Output of a DFT surrogate for materials that may not exist.

When Eu2OCl3 (#12) is calculated with ML-DFT-r2SCAN, the resistivity–mean free path product along the worst axis is 238 ×10⁻¹⁶ Ω m². When CrF6 (#62) is calculated with ML-r2SCAN+rVV10, the V/N is 12.5 A^3/atom.